Estimates, from a fitted model

Columns: ML-estimated Young's modulus [GPa]; ML-estimated total thermal conductivity [W/(m K)]; ML-estimated microhardness [GPa]; ML-estimated volume per atom [Å³]
Li6C3I2O: 30.2, 1.86, 2.20, 18.18
Pt2AgSc6 (Pnma): 81, 4.21, 4.66, 20.6
Al5Ni3.6PtRh0.4: 191, 28.9, 4.79, 12.72
VSi (P213): 287, 21.6, 13.8, 13.16
Sc1.15Yb0.85Ge2O7: 169, 4.47, 9.1, 12.55
ScNi3B0.4C0.6: 214, 18.3, 8.8, 11.31
Ti0.1564Mn0.0136Ta0.79V0.04C: 506, 25.0, 34.9, 10.88
Zn2N2: 169, 8.2, 6.3, 11.24
Zr2Gd2Se7 (Fd-3m): 78, 0.81, 2.87, 24.9
NbZrTaC5RhMo: 377, 14.4, 14.9, 11.29
Zr0.04Hf0.96C: 443, 33.7, 27.8, 12.79
Zn2As: 68, 8.8, 2.54, 19.16
Ta0.25Zr0.75C0.87: 418, 29.2, 21.5, 13.01
Ta2Ga: 253, 15.0, 8.1, 16.79
CdEuSi: 81, 2.20, 3.13, 24.6
Pd7KGe8: 113, 18.5, 5.5, 17.11